Neural-network predictions for real and hypothetical materials (not calculations):

Calculations on GaTaO$_{4}$ (I4$_{1}$md) with ML-hybrid DFT (HSE06) yield an estimated energy band gap of 4.1 eV.

With ML-hybrid DFT (HSE06), we obtain for Na$_{3}$CdAs$_{2}$ (Ibam) an estimated energy band gap of 0.0 eV.

Calculations on AlSCl (P2$_{1}$3) with ML-hybrid DFT (HSE06) yield an estimated energy band gap of 5.3 eV.

Calculations on Y$_{2}$Al$_{4}$O$_{9}$ (P-3c1) with an ML model of an optimally tuned hybrid with spin-orbit coupling yield an estimated energy band gap of 7.7 eV.